Ti2HfBC2N [Cm] by ML-r2SCAN -> plasma frequency 4.01 eV
ScZn2Hg2Au [P63mc] by ML-r2SCAN+rVV10 -> plasma frequency 4.63 eV
AlIn2Si2Mo12C10 [P21/c] by ML-r2SCAN -> plasma energy in r2SCAN 2.57 eV
Tl9Zr2Hf2O13 [P4/mmm] by ML-r2SCAN -> plasma frequency 1.87 eV
Ga2CuSc [Pnma] by ML-r2SCAN -> plasma frequency 2.22 eV
Zr5Mg3Hf10Ca6C3 [I-4m2] by ML-r2SCAN -> plasma frequency 1.87 eV
ordered NbSi0.5Sn0.5Pd5 [P4/mmm] by ML-r2SCAN -> plasma frequency 2.98 eV
Ti3Ir4Si [Immm] by ML-r2SCAN -> plasma frequency 3.60 eV
Rh3Zn2Zr3 [P-62m] by ML-r2SCAN -> plasma frequency 3.39 eV
Pd6MgCa5 [Immm] by ML-r2SCAN -> plasma frequency 4.58 eV
NbHfMg14 [Amm2] by ML-r2SCAN -> plasma frequency 3.51 eV
Ir14NiSb [Amm2] by ML-r2SCAN -> plasma frequency 3.72 eV
W7RhS16 [Amm2] by ML-r2SCAN -> plasma frequency 1.16 eV
Ca5RhPd4 [P4/mmm] by ML-r2SCAN -> plasma frequency 4.00 eV
In5ScO4 [P2/m] by ML-r2SCAN+U -> plasma frequency 4.10 eV
Cu2Ir3Y [P6/mmm] by ML-r2SCAN -> plasma frequency 3.74 eV
AuAl2Hf3 [P4/mmm] by ML-r2SCAN -> plasma frequency 4.52 eV
ordered Al0.25In1.75Ga4Ni3Au [P-4m2] by ML-r2SCAN -> plasma frequency 5.58 eV
Ru2LaSi [Cmcm] by ML-r2SCAN -> plasma frequency 3.22 eV
Ca2CuGa6Sn2 [P4/mmm] by ML-r2SCAN -> plasma frequency 5.51 eV
RuCoMnGe [F-43m] by ML-r2SCAN -> plasma frequency 3.50 eV
Ba3SnZn3 [P6/mmm] by ML-r2SCAN -> plasma frequency 2.09 eV
HfTi9SiNi6 [I4/mmm] by ML-r2SCAN -> plasma frequency 2.39 eV
Hf6SbSe3S2 [C2/m] by ML-r2SCAN -> plasma frequency 3.21 eV
IrFe6Ge [P4/mmm] by ML-r2SCAN -> plasma frequency 4.88 eV
Au4Rh3P4 [C2/m] by ML-r2SCAN+rVV10 -> plasma frequency 3.22 eV
La5Mn5O16 [P1] by ML-r2SCAN -> plasma frequency 1.69 eV
ReHo3B7 [Cmcm] by ML-r2SCAN -> plasma frequency 1.85 eV
ZrAu5Mg2 [Pbam] by ML-r2SCAN -> plasma frequency 4.53 eV
NaPPt5Au6 [Imma] by ML-r2SCAN -> plasma frequency 4.06 eV
Si17Ge17Se4 [P-3] by ML-r2SCAN+rVV10 -> plasma frequency 0.96 eV
Al4InZn3Sr2 [P-4m2] by ML-r2SCAN -> plasma frequency 5.11 eV